At the ML model of the study of a defect (r2SCAN, against HSE06's band edges) level, interstitial hydrogen in LiSrYS₃ [#62] (remark: further charges may be stable) shows a defect's formation energy in mid-gap, under the growth that favours it of 1.2 eV.
At the ML-HSE06 with spin–orbit coupling level, In₀.₃₁₂₅Ga₀.₆₈₇₅As₀.₁₂₅Sb₀.₈₇₅/In₀.₅₆₂₅Ga₀.₄₃₇₅As₀.₇₅Sb₀.₂₅, coherently strained to (001)-oriented GaSb (remark: this method failed a lab check) shows an electron barrier from the first layer into the second of -0.5 eV.
At the ML-r²SCAN level, Y₂Ni₃Zn [#166] shows a plasma frequency of 4.1 eV.
According to ML-r2SCAN+rVV10, the (105) surface of HgZnGeS₄ [#82] (from the bulk band edges) has an ionization energy of 6.6 eV.
According to ML-r2SCAN+rVV10, the (110) surface of Cd₂ZnS₃ [#44] (from the bulk band edges) has an ionization energy of 6.3 eV.
According to ML-DD-RSH-CAM, Ti on Sr's site in Sr2InTaO6 [C2/m] (remark: further charges may be stable) has a transition level above valence band (0/-1) of 6.0 eV.
According to ML-r²SCAN, Ac₃ZnBiSeS₃ [#143] (at a temperature of 300 K) has an isotopically pure lattice thermal conductivity of 2.0 W/(m K).
According to ML-r2SCAN0, CdPdSeO6 [P-31c] has an electronic permittivity of 4.9.
At the ML-r²SCAN level, amorphous Co88Ti12 (remark: a learned potential made the glass) shows a formation energy of 0.0 eV/atom.
According to ML-r²SCAN, F in Al at 500 K has a free energy of segregation to grain boundaries of -0.8 eV.
According to ML-r2SCAN+rVV10, SnPt₂Te₃ [#164] has a shear modulus of 30 GPa.
At the ML-r²SCAN level, the (110) surface of NiSn₂Te₃Pb₃O₁₈ [#122] (from the bulk band edges) shows an ionization energy of 6.6 eV.
According to ML-r2SCAN+rVV10, Sr₆Sb₃N [#14] has a hole mass of 1.2 m_e.
According to ML-r²SCAN, the (110) surface of Y15WO16(O2)8 [Cm] has a surface energy of 1.1 J/m2.
According to ML-HSE, PdSiSe₃ [#189] has a predicted band gap of 1.6 eV.
At the ML-r²SCAN level, a CuSe₂/BAs(001) Schottky junction shows an interface energy of 0.2 J/m².